| Formula | Space group | Case | Functional | Remark | Transition level above valence band (0/-1) [eV] |
|---|---|---|---|---|---|
| CuGa2PN4 | Pmn21 | interstitial N | ML-HSE | further charges may be stable | 1.92 |
| HgGa₄Sb₄Te | R3m | antimony-site tin | ML-DD-RSH-CAM | further charges may be stable | 0.00 |
| Ca₆GaN₅ | P6₃/mcm | gallium-site zirconium | ML-r2SCAN with HSE06 band edges | further charges may be stable | 1.87 |
| VTcSi4 | P6422 | V vacancy | ML-r2SCAN with HSE06 band edges | further charges may be stable | 0.29 |
| Ba₆PtHf₅O₁₈ | R3̄m | hafnium antisite on the platinum site | ML-r2SCAN with HSE06 band edges | further charges may be stable | 3.77 |
| BaMgAsF | P4/nmm | magnesium-site lithium | ML-r2SCAN with HSE06 band edges | further charges may be stable | 0.17 |
| Sr2ScSbO6 | P21/c | Sr on Sc's site | ML-r2SCAN with HSE06 band edges | further charges may be stable | 1.07 |
| calcium dihydrogen diphosphate | C2/c | calcium-site lithium | ML-DD-RSH-CAM | further charges may be stable | 3.46 |
| DyOF | R-3m | Mg on Dy's site | ML-HSE | further charges may be stable; 4f levels left out | 0.96 |
| YSc2In3Se6 | C2/m | interstitial H | ML-r2SCAN+rVV10 with HSE06 band edges | further charges may be stable | 0.00 |
| AgInTeSe | Cc | tellurium monovacancy | ML-DD-RSH-CAM | further charges may be stable | 1.07 |
| topaz-type Al₂GeO₄F₂ | - | aluminum-site antimony | ML-HSE | further charges may be stable | 5.74 |
| GaAl₂Sb₃ | Cc | antimony monovacancy | ML-r2SCAN with HSE06 band edges | further charges may be stable | 0.53 |
| AgScP₂Se₆ | P3̄1c | selenium-site bromine | ML-r2SCAN+rVV10 with HSE06 band edges | further charges may be stable | 1.08 |
| zirconium diiodide | P2₁/m | iodine-site tellurium | ML-r2SCAN+rVV10 with HSE06 band edges | further charges may be stable | 0.45 |
| MgHf₂O₅ | Cmcm | oxygen-site chlorine | ML-r2SCAN with HSE06 band edges | further charges may be stable | 5.82 |
| CdZnS₂ | P4̄m2 | cadmium-site lithium | ML-r2SCAN with HSE06 band edges | further charges may be stable | 0.25 |
| SrCaZnF₆ | P3̄1c | strontium monovacancy | ML-HSE | further charges may be stable | 1.25 |
| baryte (barium sulfate) | - | barium-site sodium | ML-r2SCAN with HSE06 band edges | further charges may be stable | 1.52 |
| zinc(II) sulfide | F4̄3m | zinc-site iron | ML-HSE | further charges may be stable | 3.01 |
| Ba₃Lu₂MgH₂O₈ | I222 | oxygen monovacancy | ML-r2SCAN with HSE06 band edges | further charges may be stable | 4.79 |
| Cu2BeSnSe4 | I-4 | Si on Sn's site | ML-r2SCAN with HSE06 band edges | further charges may be stable | 1.34 |
| K₃Zn₂Cr₃Sn₅S₁₆ | Pm | sulfur antisite on the chromium site | ML-DD-RSH-CAM | further charges may be stable | 1.04 |
| scandium oxychloride | Pmmn | oxygen-site nitrogen | ML-r2SCAN+rVV10 with HSE06 band edges | further charges may be stable | 1.85 |